# Machine-learning estimates for known or invented materials (not simulated directly)

Calculations on the trigonal TiS2(0001) surface (space group P-3m1) with ML-r2SCAN+D4 yield an ionization potential of 6.08 eV. With ML-DFT (r2SCAN), we obtain for the Rh–Mg exchange defect in monoclinic Sc4MgRh3 (space group P2/m) (charge: 0) an energy required to interchange two atoms on nearby lattice sites of 1.07 eV.